Estimated by a model fitted to DFT

Calculations on C on O's site next to interstitial Mn in rutile SnO2 with ML-estimated HSE06 (remark: shallow levels aren't counted) yield a position of the 0/-1 level above the VBM of 2.84 eV.

Calculations on the Ge_Ga-P_O pair in β-Ga2O3 (space group C2/m) with ML-predicted HSE06 (remark: shallow levels aren't counted) yield a ε(+2/0) above the valence band maximum of 2.06 eV.

With surrogate HSE06, we obtain for Sc on Al's site next to Sn on Al's site in alpha-Al2O3 a binding energy (positive if they attract) (Sc_Al(-1) + Sn_Al(-1) → Sc_Al–Sn_Al(-2)) of 0.56 eV.

Calculations on the Pd_Si-Te_Si pair in silicon with ML-HSE06 yield a binding energy of the pair in charge state +1 of 1.34 eV.

Calculations on Cu on the Ga site beside Ca at a Ga site in wurtzite GaN with surrogate HSE06 yield a defect-pair binding energy for Ca_Ga(-1) + Cu_Ga(-1) → Ca_Ga–Cu_Ga(-2) of -0.19 eV.

Calculations on palladium on the germanium site paired with a Li_i interstitial in SiGe, ordered as zinc blende (the real alloy is random) with ML-HSE06 (remark: shallow levels aren't counted) yield a 0/-1 ionization level above the VBM of 0.65 eV.

With estimated HSE06, we obtain for the interstitial Fe atom in the 0 charge state in ZnO (wurtzite) a migration barrier of 0.69 eV.

Calculations on a single Cl atom replacing N adjacent to one Te atom in place of a host N atom in wurtzite AlN (space group P63mc) with ML-HSE06 (remark: shallow levels aren't counted) yield a +1/0 level relative to the VBM of 5.17 eV.

With estimated HSE06, we obtain for substitutional Mg on the Si sublattice paired with substitutional Ti on the C sublattice in 4H-SiC (space group P63mc) (remark: shallow levels aren't counted) a E(+1/0) − E_VBM of 0.64 eV.

Calculations on a complex of the oxygen vacancy and an extra, interstitial chromium atom in monoclinic HfO2 (space group P21/c) with ML-estimated HSE06 yield a charge-conserving binding energy for v_O(0) + Cr_i(0) → v_O–Cr_i(0) of 1.4 eV.

Calculations on La on the Ti site paired with an Y atom occupying a Sr site in tetragonal SrTiO3 with ML-predicted HSE06 yield a complex binding energy with E_F at the host's own trapped hole's level of 0.04 eV.

With surrogate HSE06, we obtain for the F-on-Te substitution paired with P substituting for Zn at nearest-neighbour distance in zinc-blende ZnTe a binding energy of the -2 complex of 0.64 eV.

Calculations on Co interstitial with charge +1 in GeO2 (space group P3121) (α-quartz) with ML-estimated HSE06 yield a kinetic barrier to long-range diffusion of 0.23 eV.

With ML-HSE06, we obtain for a Cl interstitial beside Sn in place of one Ce atom in ceria (CeO2) (space group Fm-3m) a pair binding energy (Sn_Ce(0) + Cl_i(0) → Sn_Ce–Cl_i(0)) of 0.68 eV.

With ML-predicted HSE06, we obtain for the O_i defect directly beside P substituting for O in HfZrO4 (space group Pc) (an ordered alloy) (remark: shallow levels aren't counted) a ε(+5/+3) above the valence band maximum of 1.82 eV.

With ML-predicted HSE06, we obtain for an interstitial vanadium atom complexed with an interstitial Be atom in zincblende ZnS an association energy (> 0 is attractive) for (Be$_{i}$-vanadium$_{i}$)$^{0}$ from Be$_{i}^{0}$ + vanadium$_{i}^{0}$ of 0.87 eV.

With ML-estimated HSE06, we obtain for In on Zr's site next to interstitial Li in monoclinic ZrO2 a binding energy evaluated at the conduction band's bottom of 0.28 eV.

Calculations on the K_La-V_La pair carrying total charge -5 in La2O3 (space group P-3m1) (hexagonal) with ML-r2SCAN yield a migration barrier of 1.88 eV.

Calculations on the Ag_Sn substitutional defect directly beside substitutional Li on the Sn site in tetragonal SnO with surrogate HSE06 yield an association energy for Ag_Sn(+1) + Li_Sn(-1) → Ag_Sn–Li_Sn(0) of 0.52 eV.

Calculations on Sb_i in charge state -1 in cuprite Cu2O with ML-predicted HSE06 yield an activation energy for migration of 0.56 eV.

Calculations on the B_Ga-Cl_i complex in zinc-blende GaP with surrogate HSE06 (remark: shallow levels aren't counted) yield a ε(+1/0) − E_V of 1.11 eV.

Calculations on the Be_Ga-Zr_Ga pair in zinc-blende GaSb with ML-HSE06 yield an energy lowering upon pairing, Be_Ga(-1) + Zr_Ga(+1) → Be_Ga–Zr_Ga(0) of 0.26 eV.

With ML-HSE06, we obtain for an extra Be atom between lattice sites immediately neighbouring Re substituting for Be in wurtzite BeO (remark: shallow levels aren't counted) an energy of the -1/-2 transition above the valence band top of 8.63 eV.

With surrogate HSE06, we obtain for Fe on Sc's site next to interstitial Fe in bixbyite Sc2O3 (remark: shallow levels aren't counted) a ε(+1/0) measured down from the conduction band edge of 2.67 eV.